A fitted model's guesses (not simulated directly)

Crystal; Space group; Method; Remark; Result
In31GaO48; R3; ML-r²SCANh; -; E_form -1.80 eV per atom
NbRu (101) contact to rhombohedral Ga2O3 (01-12), lattice match 2; -; ML-r²SCAN+rVV10 with HSE06 band edges; this method failed a lab check; n-SBH 0.72 eV